Estimates only: a machine-learned model predicted what each named method would give, and no value below is a calculation or measurement. Some random noise has been added.

Turning to Ni at an interstitial site at the buried interface of V3Si-covered Si(110) (remark: an idealized interface), the ML-estimated DFT (r2SCAN) segregation energy (dopant energy at the best interface site minus that inside the semiconductor) amounts to -2.1 eV.
Applied to ZrNi2Ga on Ge(110) with one P atom in place of a host Ge atom at the interface (remark: an idealized interface), ML-estimated DFT (r2SCAN) gives the interfacial dopant segregation energy as -1.6 eV.
For an extra Ru atom between lattice sites at the interface that Si(111) forms with MoAl5 (remark: an idealized interface), the ML-estimated DFT (r2SCAN) segregation energy (final minus initial energy as the dopant leaves the semiconductor interior for the best interface site) is -3.45 eV.
The interface segregation energy obtained with ML-estimated DFT (r2SCAN) for a single Fe interstitial where NbGe2 (CrSi2 type) meets Si(001) (remark: an idealized interface) is -2.7 eV.
In the ML-estimated DFT (r2SCAN) description of Rh2Sb on Si(001) with Ag at an interstitial site at the interface (remark: an idealized interface), the interface segregation energy (lowest-energy interface site minus semiconductor bulk site) is about -2.06 eV.
Within the ML-estimated DFT (r2SCAN) approximation, the segregation energy (negative when the best interface site is more stable than a site inside the semiconductor) for a single Co interstitial at the SiGe(110) face beneath a layer of C49-TiSi2 (remark: an idealized interface) takes the value -2.80 eV.
For the segregation energy per atom (most stable interface position minus a position inside the semiconductor) for the Zr_i defect at an interface site in the amorphous ErLaO3/Si(001) stack (remark: an idealized interface; a learned potential made the glass), the ML-estimated DFT (r2SCAN) value is about -5.1 eV.
The minimum segregation energy (interface minus semiconductor interior, at the most favourable site) that ML-estimated DFT (r2SCAN) assigns to Ga on a host lattice site at the buried interface of GdSi (FeB type)-covered SiGe(001) (remark: an idealized interface) is -0.7 eV.
In ML-estimated DFT (r2SCAN), the energy of segregation (dopant at the optimal interface site minus dopant in the semiconductor) associated with TiIr on Si(001) with an interstitial Hf atom at the interface (remark: an idealized interface) is -3.17 eV.
The ML-estimated DFT (r2SCAN) segregation energy per atom (most stable interface position minus a position inside the semiconductor) for the In-on-Si substitution sitting between the Y3Ge5 film and the Si(111) surface (remark: an idealized interface) is about -0.9 eV.
Question: For a single vanadium interstitial at the Si(111) face beneath a layer of Rh (remark: an idealized interface), what is the segregation energy (negative when the best interface site is more stable than a site inside the semiconductor) in ML-estimated DFT (r2SCAN)? Answer: -1.8 eV.
For Sb occupying one Si site placed at the PtGe (MnP type)-on-Si(111) interface (remark: an idealized interface), the ML-estimated DFT (r2SCAN) segregation energy per atom (most stable interface position minus a position inside the semiconductor) is -0.6 eV.
If ML-estimated DFT (r2SCAN) is used for B on a host lattice site sitting between the Nb3Ge film and the Si(001) surface (remark: an idealized interface), the resulting energy of segregation (dopant at the optimal interface site minus dopant in the semiconductor) is about -1.3 eV.
In ML-estimated DFT (r2SCAN), the energy of segregation (dopant at the optimal interface site minus dopant in the semiconductor) associated with interstitial Cu placed at the TaCr2-on-Ge(001) interface (remark: an idealized interface) is about -1.90 eV.
Here the segregation energy per dopant atom for Hf at an interstitial site sitting between the Y film and the Si(001) surface (remark: an idealized interface) is given by ML-estimated DFT (r2SCAN) as -2.2 eV.
